Estimates, from a fitted model

Columns: ML-estimated elastic constant C44 [gigapascals]; ML-estimated thermal conductivity κ [W/(cm K)]
Br6K2Pd: 8.9 0.0078
Cd2.99Mg0.01Fe1.97Al0.03Si3O12: 64 0.0464
YFe2Al2C: 86 0.0457
Al2Cd3Si3S12: 26.6 0.0128
DyFe9CuGe4: 68 0.064
Gd0.75Y0.25: 22.2 0.072
MnCu2Sb: 48.9 0.208
RbVH2O4: 11.0 0.0134